These calculated values have been blurred a little, so none is exact

Crystal; Symmetry; Case; Functional; Remark; Result
alpha-Al2O3; R-3c; complex of La at an Al site and an O interstitial; approximate HSE06; -; reaction energy gain for La_Al(0) + O_i(-2) → La_Al–O_i(-2) 0.6 eV
bixbyite Sc2O3; -; vacancy on the Sc sublattice next to a single Al atom replacing Sc; approximate HSE06; -; binding energy (positive if they attract) (between neutral defects) 0.4 eV
wurtzite GaN; P63mc; B_Ga-C_N pair; approximate HSE06; "B_Ga–C_N(+3) has rearranged away from the named sites; the host may rearrange around C_N(+3)"; fixed-charge binding energy (q = +3) 2.59 eV
β-Ga2O3; C2/m; Al_Ga-Li_Ga pair; approximate HSE06; -; binding energy (positive if they attract) (Fermi level at the conduction band's bottom) 0 eV